Machine-learning estimates for materials that may not exist (not calculations)

1. film of BeCo on β-Ga2O3(001): ML-DFT (r2SCAN) specific interface energy γ_i -0.6 J/m2
2. LaPb3 on β-Ga2O3(-201): ML-DFT (r2SCAN) specific interface energy γ_i -1.9 J/m2
3. film of Mo3P on AlP(110): ML-DFT (r2SCAN) specific interface energy γ_i 1.4 J/m2
4. film of VNi2Ga on InAlAs2(001): ML-DFT (r2SCAN) specific interface energy γ_i 0.7 J/m2